Estimates for ideal, clean interfaces

With ML-r²SCAN+rVV10, we obtain for I4/mcm Ta2Ni(110) on Pnnm CaBr2(100) (remark: this method failed a lab check: work of separation) a work of separation per unit area of 1.2 J/m². With ML-r²SCAN+rVV10, we obtain for orthorhombic SrSn(111)/tetragonal SnO2(110) (remark: this method failed a lab check: work of separation) a work of separation per unit area of 1.7 J/m². With ML-r²SCAN+rVV10, we obtain for hexagonal Ta2GaC(0001)/orthorhombic GdAlO3(110) (remark: this method failed a lab check: work of separation) a work of separation per unit area of 2.1 J/m². Calculations on hexagonal WC(10-11)/cubic RbAu(110) with ML-r²SCAN+rVV10 (remark: this method failed a lab check: work of separation) yield a work of separation per unit area of 1.4 J/m².